| Compound | Theory | Remark | Mass density (ρ) [g/cm³] |
|---|---|---|---|
| amorphous B73Ba27 | ML-r²SCAN | a learned potential made the glass | 4.55 |
| amorphous Fe39Co47P14 | ML-r²SCAN | a learned potential made the glass | 7.85 |
| Si-Al-Y-O-N glass (cation ratio Si:Al:Y = 58:29:13, N/(N+O) = 0.28) | ML-r2SCAN+rVV10 | a learned potential made the glass | 3.17 |
| AlTaSrOx glass (Al:Ta:Sr = 81:10:9) | ML-r2SCAN+rVV10 | a learned potential made the glass | 4.01 |
| Sn–Si–Se glass (43 at.% Sn, 16 at.% Si and 41 at.% Se) | ML-r2SCAN+rVV10 | a learned potential made the glass | 4.89 |
| amorphous Ti51Si43Ni6 oxynitride with 56% N | ML-r2SCAN+rVV10 | a learned potential made the glass | 3.63 |
| Sr-La-Hf-O-N glass (cation ratio Sr:La:Hf = 45:33:22, N/(N+O) = 0.29) | ML-r2SCAN+rVV10 | a learned potential made the glass | 6.04 |
| Mg-Y-O-N glass (cation ratio Mg:Y = 95:5, N/(N+O) = 0.3) | ML-r2SCAN+rVV10 | a learned potential made the glass | 2.96 |
| PHfTaOx glass (P:Hf:Ta = 64:24:12) | ML-r2SCAN+rVV10 | a learned potential made the glass | 4.35 |
| ZnSnInGaOx glass (Zn:Sn:In:Ga = 57:28:9:6) | ML-r2SCAN+rVV10 | a learned potential made the glass | 6.11 |
| amorphous Ge26As9S51Ba14 | ML-r2SCAN+rVV10 | a learned potential made the glass | 3.75 |
| PbZrOx glass (Pb:Zr = 70:30) | ML-r2SCAN+rVV10 | a learned potential made the glass | 7.31 |
| amorphous Sn31S39Te30 | ML-r2SCAN+rVV10 | a learned potential made the glass | 4.87 |
| Ge–Si–Te glass (11 at.% Ge, 30 at.% Si and 59 at.% Te) | ML-r2SCAN+rVV10 | a learned potential made the glass | 4.46 |
| Co–Zr glass (54 at.% Co and 46 at.% Zr) | ML-r²SCAN | a learned potential made the glass | 7.65 |
| titanium tin germanium oxide glass (Ti0.83Sn0.13Ge0.04O2) | ML-r2SCAN+rVV10 | a learned potential made the glass | 4.32 |